Estimates for ideal, clean interfaces

crystal & theory & remark & separation work [J m-2] \\
\hline
Fm-3m Cu(100) on I222 Ag2BaSnS4(001) & estimated r²SCAN+rVV10 & this method failed a lab check: work of separation & 1.43 \\
cubic RuAl(110) deposited on hexagonal LaCu$_2$(0001) & estimated r²SCAN+rVV10 & - & 3.29 \\
cubic TiW(110) [bcc (110)] deposited on tetragonal Cu$_2$S(100) & estimated r²SCAN+rVV10 & this method failed a lab check: work of separation & 2.6 \\
P4/mmm MnAl(201) on Pnnm In4Se3(100) & estimated r²SCAN+rVV10 & this method failed a lab check: work of separation & 1.75 \\
I4/mcm CuAl2(110) on Pm-3m PrHg(111) & estimated r²SCAN+rVV10 & - & 2.25 \\
tetragonal TaAs(001) deposited on D03 Fe$_3$Al(100) & estimated r²SCAN+rVV10 & - & 4.96 \\
hcp Os(0001) deposited on CsCl-type YbIn(100) & estimated r²SCAN+rVV10 & - & 3.17 \\
rhombohedral Bi$_4$Se$_3$(0001) deposited on WC-type ZrTe(11-20) & estimated r²SCAN+rVV10 & - & 0.98 \\